# Machine-learning estimates for known or invented materials

[ML-r2SCAN meta-GGA] C8 Hf4 K1 Nb8 Se8 (space group P-6m2): shear modulus = 34.1 GPa
[ML-r2SCAN+U] Lu2NiO5 (space group C2/m): shear modulus = 67 GPa
[ML-r2SCAN meta-GGA] Hf2 In1 Ir1 Sn1 Ta1 (space group P4mm): shear modulus = 58 GPa
[ML-r2SCAN meta-GGA] CsNbSi2O7 (space group P4bm): shear modulus = 60 GPa
[ML-r2SCAN+rVV10] B3H35C22N4O10 (space group I213): shear modulus = 5.6 GPa
[ML-r2SCAN+rVV10] BeSO₄·4H₂O (space group I-4c2): shear modulus = 16.1 GPa
[ML-r2SCAN meta-GGA] Ni2SbAsRh3 (space group Pmma): shear modulus = 64 GPa
[ML-r2SCAN+U] Mn3 O4 Zn1 (space group I-42m): shear modulus = 29.5 GPa